Machine-learning estimates, not calculations

Crystal; Method; Remark; Work of separation [J/m^2]
V8N(100) [P42/mnm] on top of Ta(100) [Im-3m]; ML-predicted r²SCAN+rVV10; -; 4.62
Ta(110) on B-ended W2B(001) (CuAl2 structure); ML-predicted r²SCAN+rVV10; this method has passed no lab check, and failed one on pairs that react; 5.5
I4/mmm TiAl3(001) on Pm-3n Nb3Au(110); ML-predicted r²SCAN+rVV10; -; 3.89
Sr2NI(0001) [R-3m] on top of BaCu2S2(101) [Pnma]; ML-predicted r²SCAN+rVV10; -; 0.94
V(100) [Im-3m] on top of ZnSb2O6(100) [P42/mnm]; ML-predicted r²SCAN+rVV10; this method failed a lab check: work of separation; 4.57
N-terminated Ta2N(0001)–Pb(111) interface; ML-predicted r²SCAN+rVV10; this method has passed no lab check, and failed one on pairs that react; 0.85
BaSnO3(110) [Pm-3m] on top of ZnSnP2(101) [I-42d]; ML-predicted r²SCAN+rVV10; -; 1.33
C2/m BiSe2(100) on I-42d CuGaTe2(110); ML-predicted r²SCAN+rVV10; -; 0.72
Al(111) [Fm-3m] on top of Sc5Ge3(0001) [P63/mcm]; ML-predicted r²SCAN+rVV10; -; 2.07
Nb3Sn(110) [Pm-3n] on top of Pt5Se4(001) [P21/c]; ML-predicted r²SCAN+rVV10; -; 3.45
R-3m YOF(0001) on R-3m NaErS2(0001); ML-predicted r²SCAN+rVV10; -; 0.36
TaN(100) [Fm-3m] on top of BaNb4O6(001) [P4/mmm]; ML-predicted r²SCAN+rVV10; -; 1.9